# Output of a DFT surrogate for real and hypothetical materials

We ran ML-r²SCAN+rVV10 on MnZn2Ga2P4 [Pbcm] (remark: without LO-TO splitting) and found that its top zone-centre optical mode is 382 1/cm. When amorphous 59SiO₂-32ZrO₂-9GeO₂ (mol%) is calculated with ML-r²SCAN+rVV10 (remark: a learned potential made the glass), the density is 3.26 g/cc.